Values estimated by a neural network for known or invented materials.

[ML-r2SCAN] Ba2Ra2InSb2AuO12 (space group P2_1/c, No. 14): ionic part of the relative permittivity = 14.1
[ML-r2SCAN] Zr4Ag3MgY2 (space group P-4m2, No. 115): R(450 nm) = 53.1 %
[ML-r²SCAN+U] Nb2Sr2O7 (space group P2_1/m, No. 11): estimated minimum direct band gap = 3.39 eV
[ML-r2SCAN] CoNbY (space group I4/mmm, No. 139): magnetization M = 0.001 μB/atom
[ML-r2SCAN] TaHfYb6Ca3Ge7 (space group Cm, No. 8): Im(ε) at 633 nm = 14.9
[ML-r²SCAN+rVV10 with HSE06 band edges] CaF2 (110)/CuGaSe2 (101) stack: conduction band offset ΔEc (positive if lower in CuGaSe2) = 3.45 eV
[ML-r2SCAN] GdIrO3 (space group Pnma), at 300 K: median phonon scattering time for heat-carrying modes = 9.7 ps
[ML-r2SCAN] kalicinite (KHCO3): P-wave velocity VP = 4.40 km/s
[ML-r²SCAN shifted to the HSE06 gap] SnO4Se (space group Ima2, No. 46): νd = 32.8
[ML-r2SCAN] Zn7Ni5Sr (space group Imm2, No. 44): absorptive part of the interband relative permittivity at 3 eV = 12.4
[ML-r²SCAN+rVV10 with HSE06 band edges] K2MgH4 (001)/MgO (100) stack: conduction band offset ΔEc (positive if lower in MgO) = -1.22 eV
[ML-r2SCAN] Mo2BaGe2 (space group P4/nmm, No. 129): mean atomic volume = 22.1 Å3/atom
[ML-r2SCAN] ZnTm2S4 (space group Pnma, No. 62), at T = 300 K: percent of lattice heat conduction due to interband phonon tunneling = 4.1
[ML-r2SCAN] AlGa3Y2 (space group Fmmm, No. 69): minimum reflectance of the dip = 43.6 %
[ML-r2SCAN] Al11Mn4 (space group P-1, No. 2): stiffness matrix element C13 = 40 GPa
[ML-r2SCAN] Co6NbSi (space group P4/mmm, No. 123): P(EF) = -66 %
[ML-r2SCAN] Zn28Mg12Ba5 (space group P4/mmm, No. 123): T_vis of a 10 nm film = 17.7 %
[ML-r2SCAN] Zr3Mg10O14F4 (space group Pnnm, No. 58): highest infrared intensity among the vibrational modes = 3058 km/mol
[ML-r²SCAN+rVV10] Ca2Te3S8 (space group I-42d, No. 122), at T = 300 K: c-axis lattice thermal conductivity = 0.71 W/mK
[ML-r²SCAN+U shifted to the HSE06 gap] ZnInMoF6 (space group P312): νd = 22.2
[ML-r²SCAN+U] Fe2Sn3W(PO4)6 (space group I222): estimated Eg^SOC = 1.48 eV
[ML-r²SCAN+rVV10] In2ZnPo4 (space group I-4, No. 82): lattice vibrational free energy at 600 K = -261 meV per atom
[ML-r2SCAN] NbTiAl (space group C2/m, No. 12): absorptive part of the interband relative permittivity at 1.5 eV = 30.5
[ML-r²SCAN+U] WTaYO6 (space group P2_1, No. 4), at T = 300 K: wavenumber below which vibrational modes carry 50% of the heat current = 61.5 cm⁻¹